Calculated results with some random noise added

* monoclinic HfO2, Lu substituting for Hf paired with Nb substituting for Hf: approximate HSE charge-state transition level (−1/−2) referenced to the VBM 4.65 eV